Estimated by a model fitted to DFT

## interface between CuPd(110) and N-terminated Ti3AlN(001) (antiperovskite structure)
surrogate r2SCAN+rVV10 results
remark: this method has passed no lab check, and failed one on pairs that react
interfacial cleavage energy: 3.25 J m-2

## P63mc AlN(11-20) on R-3m Cs2O(0001)
surrogate r2SCAN+rVV10 results
work of separation (WoS): 0.45 J m-2

## PrB6(111) [Pm-3m]/Ca2Ge(100) [Pnma] interface
surrogate r2SCAN+rVV10 results
remark: this method failed a lab check: work of separation
work of separation (WoS): 1 J m-2

## La2O2S(01-11) [P-3m1]/CaSnO3(010) [Pnma] interface
surrogate r2SCAN+rVV10 results
work of separation (WoS): 1.44 J m-2

## NiGe(001) [Pnma]/HfO2(100) [P4_2/nmc] interface
surrogate r2SCAN+rVV10 results
remark: this method failed a lab check: work of separation
work of separation (WoS): 1.49 J m-2

## interface between Mg(0001) and LaScO3(010) (orthorhombic perovskite structure)
surrogate r2SCAN+rVV10 results
remark: this method failed a lab check: a work of adhesion's change between two substrates
interfacial cleavage energy: 1.45 J m-2

## Pnma NiSi(001) on Pm-3m ErMg(100)
surrogate r2SCAN+rVV10 results
work of separation (WoS): 3.58 J m-2

## Fm-3m Cu(100) on Pbcn V2C(010)
surrogate r2SCAN+rVV10 results
work of separation (WoS): 3.51 J m-2

## PtSb(10-10) [P6_3/mmc]/BaSnO3(100) [Pm-3m] interface
surrogate r2SCAN+rVV10 results
remark: this method failed a lab check: work of separation
work of separation (WoS): 0.78 J m-2

## NiSb2(010) [Pnnm]/BaMg2As2(0001) [P-3m1] interface
surrogate r2SCAN+rVV10 results
remark: this method failed a lab check: work of separation
work of separation (WoS): 0.82 J m-2

## Fd-3m LaRh2(110) on F-43m BP(110)
surrogate r2SCAN+rVV10 results
remark: this method failed a lab check: work of separation
work of separation (WoS): 2.94 J m-2

## TiO2(100) [P4_2/mnm]/LiRhO2(10-14) [R-3m] interface
surrogate r2SCAN+rVV10 results
work of separation (WoS): 1.11 J m-2

## Sb2Te2Se(0001) [R-3m]/ZrO2(110) [Fm-3m] interface
surrogate r2SCAN+rVV10 results
work of separation (WoS): 0.45 J m-2

## BiO2(111) [C2/c]/ZnCN2(110) [I-42d] interface
surrogate r2SCAN+rVV10 results
work of separation (WoS): 0.83 J m-2

## interface between Pb(001) and Ta-terminated TaN(0001) (tungsten carbide structure)
surrogate r2SCAN+rVV10 results
remark: this method has passed no lab check, and failed one on pairs that react
interfacial cleavage energy: 2.68 J m-2

## Pd(111) [Fm-3m]/RuAl2(001) [Fddd] interface
surrogate r2SCAN+rVV10 results
remark: this method failed a lab check: work of separation
work of separation (WoS): 4.52 J m-2